# Surrogate-model predictions (not simulated directly)

At the ML-r2SCAN+rVV10 level, the Al(001)/rock salt-structured NbN(110) interface (remark: this method failed a lab check) shows a work of separation of 2.85 J/m².

According to ML-r2SCAN+rVV10, Sb(0001) on Sr-ended SrHfO3(010) (orthorhombic perovskite structure) (remark: this method failed a lab check) has a work of separation of 0.36 J/m².

According to ML-r2SCAN+rVV10, the Au(111)/Hf-terminated orthorhombic perovskite-structured SrHfO3(010) interface (remark: this method failed a lab check) has a work of separation of 0.97 J/m².

At the ML-r2SCAN+rVV10 level, the W(110)/rock salt-structured VC(110) interface (remark: this method failed a lab check) shows a work of separation of 5.76 J/m².

At the ML-r2SCAN+rVV10 level, the CuZn(110)/N-terminated ε-Fe2N-structured Ta2N(11−21) interface (remark: this method failed a lab check) shows a work of separation of 2.01 J/m².

At the ML-r2SCAN+rVV10 level, the In(101)/rutile-structured IrO2(110) interface (remark: this method failed a lab check) shows a work of separation of 2.40 J/m².

According to ML-r2SCAN+rVV10, the Ru(0001)/lithium metasilicate-structured Li2SiO3(100) interface (remark: this method failed a lab check) has a work of separation of 0.61 J/m².

According to ML-r2SCAN+rVV10, the Fe(110)/TiSi2(001) (C54 type) interface (remark: this method failed a lab check) has a work of separation of 4.17 J/m².

At the ML-r2SCAN+rVV10 level, the CoAl(110)/fluorite-structured SrF2(110) interface (remark: this method failed a lab check) shows a work of separation of 0.48 J/m².

At the ML-r2SCAN+rVV10 level, the Au(111)/niobium monoxide-structured NbO(110) interface (remark: this method failed a lab check) shows a work of separation of 2.65 J/m².

At the ML-r2SCAN+rVV10 level, the Ni(001)/bixbyite-structured Y2O3(110) interface (remark: this method failed a lab check) shows a work of separation of 1.69 J/m².

According to ML-r2SCAN+rVV10, the Ni(111)/niobium monoxide-structured NbO(110) interface (remark: this method failed a lab check) has a work of separation of 3.35 J/m².

According to ML-r2SCAN+rVV10, the Ru(0001)/B-terminated aluminium diboride-structured HfB2(0001) interface (remark: this method failed a lab check) has a work of separation of 5.50 J/m².

According to ML-r2SCAN+rVV10, the Au(001)/rock salt-structured TiN(110) interface (remark: this method failed a lab check) has a work of separation of 2.41 J/m².

At the ML-r2SCAN+rVV10 level, the Cd(0001)/zircon-structured YPO4(100) interface (remark: this method failed a lab check) shows a work of separation of 0.49 J/m².

At the ML-r2SCAN+rVV10 level, the Rh(001)/Mn5Si3-structured Ti5Si3(10−10) interface (remark: this method failed a lab check) shows a work of separation of 5.65 J/m².